Machine-learning estimates, not calculations

Within ML-r²SCAN+rVV10, the TiW(110) [bcc (110)]/TaO2(100) interface is found to have an interfacial work of separation of 2.79 J/m^2.
Bi(0001) on SrMoO4(112) (scheelite structure) was studied in ML-r²SCAN+rVV10 (remark: this method failed a lab check: a work of adhesion's change between two substrates), where its interfacial work of separation equals 0.34 J/m^2.
Within ML-r²SCAN+rVV10, the Li2Te(110)/KZnF3(110) interface is found to have an interfacial work of separation of 0.77 J/m^2.
P63/mmc Tl(0001) on Pnnm Zr2Se(010) was studied in ML-r²SCAN+rVV10, where its interfacial work of separation equals 1.68 J/m^2.
Within ML-r²SCAN+rVV10, the VRh3(110)/ZrW2(100) interface is found to have an interfacial work of separation of 6.1 J/m^2.
Within ML-r²SCAN+rVV10, the TaMoN(001)/YZn(110) interface is found to have an interfacial work of separation of 2.17 J/m^2.
Within ML-r²SCAN+rVV10, the Ni(100)/ZnF2(100) interface (remark: this method failed a lab check: work of separation) is found to have an interfacial work of separation of 1.02 J/m^2.
I41md NbP(101) on Cmcm CaTi2O4(010) was studied in ML-r²SCAN+rVV10, where its interfacial work of separation equals 2.4 J/m^2.
Within ML-r²SCAN+rVV10, Pm-3m TmAu(100) on R-3c Cr2O3(0001) (remark: this method failed a lab check: work of separation) is found to have an interfacial work of separation of 3.16 J/m^2.
the CoPt(001)/NbB(111) interface was studied in ML-r²SCAN+rVV10, where its interfacial work of separation equals 4.56 J/m^2.
Within ML-r²SCAN+rVV10, the GaSb(110)/TlBiTe2(01-12) interface is found to have an interfacial work of separation of 0.42 J/m^2.
the LaS(100)/PtGe(011) interface was studied in ML-r²SCAN+rVV10, where its interfacial work of separation equals 1.75 J/m^2.
the Bi(01-15)/PdHg(110) interface was studied in ML-r²SCAN+rVV10, where its interfacial work of separation equals 1.1 J/m^2.
Within ML-r²SCAN+rVV10, Pm-3m NdHg(100) on P-3m1 CaI2(0001) (remark: this method failed a lab check: work of separation) is found to have an interfacial work of separation of 0.37 J/m^2.
the Ni3C(01-12)/BaMg2Sb2(10-11) interface was studied in ML-r²SCAN+rVV10 (remark: this method failed a lab check: work of separation), where its interfacial work of separation equals 2.25 J/m^2.
Within ML-r²SCAN+rVV10, the Re(0001)/PbTe(100) interface (remark: this method failed a lab check: work of separation) is found to have an interfacial work of separation of 1.81 J/m^2.
the Ti(10-11)/KMnF3(111) interface was studied in ML-r²SCAN+rVV10 (remark: this method failed a lab check: work of separation), where its interfacial work of separation equals 2.77 J/m^2.
I4/mcm Hf2Ge(211) on Im-3m Nb(100) was studied in ML-r²SCAN+rVV10, where its interfacial work of separation equals 3.66 J/m^2.
Within ML-r²SCAN+rVV10, the ZrNi3(10-10)/MgGeAs2(110) interface (remark: this method failed a lab check: work of separation) is found to have an interfacial work of separation of 2.75 J/m^2.
Within ML-r²SCAN+rVV10, the Pt2B(10-10)/Li2PdO2(011) interface (remark: this method failed a lab check: work of separation) is found to have an interfacial work of separation of 1.03 J/m^2.
Within ML-r²SCAN+rVV10, I4/m Zr5Te4(110) on Pm-3m RuAl(110) is found to have an interfacial work of separation of 1.98 J/m^2.
Within ML-r²SCAN+rVV10, Fm-3m NbC(100) on Cmmm Nb5B6(010) is found to have an interfacial work of separation of 5.68 J/m^2.
Within ML-r²SCAN+rVV10, the LiPd(0001)/SnSe(100) (Pnma) interface (remark: this method failed a lab check: work of separation) is found to have an interfacial work of separation of 1.29 J/m^2.
Within ML-r²SCAN+rVV10, the YB2(10-10)/Y2BiO2(103) interface is found to have an interfacial work of separation of 2.48 J/m^2.